{"compound": "(11-21) SrSb2O(BO3)2 surface", "space_group": "#176", "method": "ML-r2SCAN+rVV10", "specific surface energy [J/m²]": 0.55}